A fitted model's guesses for known or invented materials (not calculations).

With ML-r²SCAN, we obtain for Na2CaZnAs2 (space group Pmc21) (remark: without LO-TO splitting) a highest zone-center phonon frequency of 248 cm⁻¹.

Calculations on gadolinium copper nickel selenide (Gd3CuNi2Se6) (space group Immm, orthorhombic) with ML-r²SCAN yield an estimated band gap of 0.0 eV.

With ML-r2SCAN+rVV10, we obtain for Fm-3m Ag(111) on P63/mmc Hf2S(0001) (remark: this method failed a lab check) a work of separation of 3.2 J/m².

With ML-r2SCAN+rVV10, we obtain for Cd(0001) on CaF2(111) (fluorite structure) (remark: this method failed a lab check) a work of separation of 0.3 J/m².